Surrogate-model predictions

According to ML-HSE06 hybrid DFT, Si-site K adjacent to Hf-site Nb (K_Si–Nb_Hf) in HfSiO4 in I41/amd, No. 141 has a pair binding energy (K_Si^0 + Nb_Hf^1+ ⇌ (K_Si–Nb_Hf)^1+, energy released on pairing) of 1 eV.
At the ML-HSE06 hybrid DFT level, Se-site C adjacent to W-site C (C_Se–C_W) in 2H-WSe2 shows a pair binding energy (C_Se^1- + C_W^0 ⇌ (C_Se–C_W)^1-, energy released on pairing) of 0.43 eV.
At the estimated r2SCAN meta-GGA level, C-vacancy-assisted migration of C-site N in 4H-SiC in P63mc, No. 186 (q = 0) shows a migration barrier of 3.77 eV.
According to ML-HSE06 hybrid DFT, Se-site Br adjacent to Zn-site Re (Br_Se–Re_Zn) in zinc selenide ZnSe has a pair binding energy (Br_Se^1+ + Re_Zn^1- ⇌ (Br_Se–Re_Zn)^0, energy released on pairing) of 0.75 eV.
According to surrogate HSE06 hybrid DFT, Ge on Si's site next to K on Si's site in beta-Si3N4 in P63/m (remark: shallow levels aren't counted) has a (3-/2-) CTL above the VBM of 2.79 eV.
According to estimated HSE06 hybrid DFT, Al-site As adjacent to Al-site Ca (As_Al–Ca_Al) in corundum (Al2O3) has a pair binding energy (As_Al^2- + Ca_Al^1- ⇌ (As_Al–Ca_Al)^3-, energy released on pairing) of -0.49 eV.
At the ML-estimated HSE06 hybrid DFT level, B-site Ca adjacent to B-site Mo (Ca_B–Mo_B) in c-BAs shows a pair binding energy (Ca_B^1- + Mo_B^2+ ⇌ (Ca_B–Mo_B)^1+, energy released on pairing) of 0.98 eV.
According to surrogate HSE06 hybrid DFT, a Hf vacancy adjacent to a native O interstitial (V_Hf–O_i) in ferroelectric orthorhombic HfO2 has a pair binding energy (V_Hf^0 + O_i^0 ⇌ (V_Hf–O_i)^0, energy released on pairing) of 2.22 eV.